| formula | space group | functional | remark | result |
|---|---|---|---|---|
| HfCdAs2O8 | C2/c, #15 | ML-HSE06 | - | ε(0) 12 |
| Ga3Zn4CuBa2 | P-4m2, #115 | ML-r2SCAN | - | plasma frequency 4.2 eV |
| melt-quenched amorphous antimony-phosphorus-tellurium-sulfur (19 at.% Sb, 47 at.% P, 16 at.% Te and 18 at.% S) | - | ML-r²SCAN+rVV10 | a learned potential made the glass | dens. 4.1 g/cm3 |
| V4As3 deposited on ZnO (0001) | - | ML-r2SCAN | - | interfacial energy 0.5 J m-2 |